Crystal  Symmetry  System  Functional  Remark  Result
Ca1 Fe1 Hf2 O6  No. 137  -  ML-r²SCAN+U  -  predicted bandgap energy 2.95 eV
Ba1 O8 Sn1 V2  No. 143  -  ML-r2SCAN  -  static dielectric constant 10.5
As4 In2 Sn1 Zn1  No. 121  H_i  an ML model of the study of a defect (r²SCAN+rVV10, against HSE06's band edges, with one trapped carrier's self-interaction removed)  further charges may be stable  ΔEf of the defect at midgap under optimal growth conditions for its formation 1.38 eV
O4 Sr1 V1  No. 15  -  ML-r2SCAN  -  G 26.3 GPa
a-Pr2Zn2O5 on top of 4H-SiC  -  -  ML-r²SCAN with hybrid band edges  a learned potential made the glass; this method failed a lab check; 4f levels left out  electron barrier height -0.79 eV
Ge3 O1 Se2  No. 156  Se_Ge, at the allowed chemical potentials that minimize its formation energy  ML-r²SCAN+rVV10 with HSE06 band edges  further charges may be stable  formation energy (EF = Eg/2) 1.28 eV
Ag1 Al2 Cu2 S1 Si1 Te6(001) surface  No. 17  -  ML-r²SCAN+rVV10  -  γ_surf 0.42 J m⁻²
Cl12 Cs1 Pu2 Rb3  No. 2  -  ML-r²SCAN+rVV10 and HSE06  -  ε∞ 2.75
Ag1 Ni2 S4  No. 227  -  ML-r2SCAN  -  ΔEf -0.34 eV atom⁻¹
ZrCr2 on Si(110)  -  -  ML-r2SCAN  -  specific interface energy γi -0.28 J m⁻²
Li2Mn3Ag4Sn3S12  R-3  -  ML-vdW-DF-cx  -  predicted bandgap energy 0.37 eV
crystalline RuN electrode on a-Al2O3  -  -  ML-r2SCAN  a learned potential made the glass  W_sep (unrelaxed) 1.38 J m⁻²
Ag2 Ir1 Zn5  No. 139  -  ML-r2SCAN  -  bare plasma frequency ωpl 6.07 eV
NiPt2In  P4/mmm  (111) surface  ML-r2SCAN  -  work function φ 4.77 eV
Al1 In3  No. 125  interstitial In (In_i) diffusion, path: the easiest  ML-r²SCAN on a learned potential's paths  -  diffusion barrier 0.09 eV
Au2 Rh1 Y5  No. 55  -  ML-r2SCAN  -  ΔEf -0.74 eV atom⁻¹
Si0.75Ge0.25–Si0.125Ge0.875 heterointerface, (110) orientation, at the in-plane lattice constant of Ge  -  -  ML-HSE06 + SOC  this method failed a lab check  conduction band offset of the second layer with respect to the first layer 0.31 eV
Y2TiO5  Cmcm  -  ML-HSE06  -  predicted bandgap energy 4.96 eV
SiGe(110)/Tl2PtCl6(111) heterojunction  -  -  ML-r²SCAN+rVV10 with HSE06 band edges  -  valence band offset of the film with respect to the substrate 1.80 eV
Li3 O4 Tc1  No. 59  Li_i, at the allowed chemical potentials that minimize its formation energy  ML-r²SCAN with HSE06 band edges  further charges may be stable  formation energy (EF = Eg/2) 0.61 eV
Se (elemental selenium)  No. 225  Ba as a dilute alloying solute  ML-r2SCAN  -  ΔH_sol (elemental solute reference) -2.73 eV
a-Ta0.8Zr0.2O2.4 on top of 1L-MoS2  -  -  ML-r²SCAN with hybrid band edges  a learned potential made the glass; this method failed a lab check  electron barrier height 1.21 eV
P63/mmc WSe2(0001) on I4/mmm Bi2O2Se(101)  -  -  ML-r²SCAN+rVV10  this method failed a lab check  work of interfacial separation 0.33 J m⁻²
Se20 Sn7 Ti3  No. 65  H_i  ML-DD-RSH-CAM  further charges may be stable  charge-state transition level (+/0) referenced to the VBM 0.83 eV
Li3Ag3P2S8  P1  -  ML-HSE06  -  ε∞ 4.81
TaB2(10-11) covered by Bi4Se3(0001)  -  -  ML-r²SCAN+rVV10  this method failed a lab check  work of interfacial separation 0.75 J m⁻²
1L-WS2 in contact with Ta2Se  -  -  ML-r²SCAN+rVV10 with HSE06 band edges  this method failed a lab check  Schottky barrier Φn 0.25 eV
Ba2 Hf1 Te4  No. 14  Cl_Te  ML-HSE06  further charges may be stable  charge-state transition level (+/0) referenced to the VBM 1.79 eV
Ba1 Cu1 Ge6 Te9  No. 139  -  ML-r²SCAN+rVV10  -  G 23.1 GPa
monolayer SnO on TaSe2  -  -  ML-r²SCAN+rVV10 with HSE06 band edges  this method failed a lab check  Schottky barrier Φn 3.06 eV
La0.5Y0.5LuO3–SrZrO3 heterointerface, (001) orientation, at the in-plane lattice constant of SrTiO3  -  -  an ML model of a dielectric-dependent hybrid + SOC  this method failed a lab check  valence band offset of the first layer with respect to the second layer 1.04 eV
ZnGeP2 (zinc germanium diphosphide)  No. 122  interstitial Zn (Zn_i) diffusion, ion charge: 2, path: the easiest  ML-HSE06 on a learned potential's paths  -  diffusion barrier 0.41 eV